Estimates, from a fitted model

For each compound: ML-estimated melting point [kelvin]; ML-estimated atomic volume [Å³]; ML-estimated bulk modulus [GPa]; ML-estimated thermal conductivity [W/(m K)]
Cs7Ga4F19 | 898 19.76 22.0 1.30
SOF2 (thionyl fluoride) | 164 16.27 6.2 1.44
La3Bi5 (Cmcm) | 1460 32.2 53 8.2
CuIn2Cr3S8 | 1439 18.92 88 2.45
Na2LaBr5 | 827 30.1 20.7 0.72
Ag2ZrF6 | 836 13.67 54 0.88
NdLi3Cl6 | 808 21.4 30.2 0.99
BaTaF7 (No. 11) | 929 14.40 41.5 1.59
Nb5Pd3 | 1907 16.47 197 33.6
SF (No. 41) | 176 20.0 6.0 1.90
YbSn11 | 624 27.0 48.7 18.6
ZnIn2S3I | 1125 26.6 31.1 1.01
Ca2HgF6 | 1261 13.59 86 2.29
BiLiTe2 | 1005 28.9 30.4 0.70
K0.3Na0.7O1.87 | 641 15.01 26.6 1.54
BiN3 | 668 15.21 40.6 4.02
TmHO | 1989 11.80 119 4.60
Mg2TlCr | 903 20.0 53 7.0
BaPbSe3 | 1100 30.8 34.1 0.54
NiCu2S3 | 1050 16.35 88 5.5
CuNiO2 | 1690 9.90 148 10.9
Tl3CeCl6 | 810 31.1 22.3 0.450
F8MnSn | 650 13.09 23.7 2.53
Lu2Se3 (lutetium(III) selenide) | 2003 27.0 55 3.08
MgPt2 | 1817 15.86 174 42.7
WZr2 | 2078 20.5 130 18.5
BeInGaTe4 | 1132 29.8 35.7 2.46
HgAl4Sb4S (No. 160) | 1123 28.0 56 2.74
Tl0.94In0.9Sn0.06Se2 | 989 28.0 24.5 0.475
Sm3Al5S12 (No. 230) | 1515 20.8 74 2.21
Rb4Sn9 | 768 38.2 18.1 0.98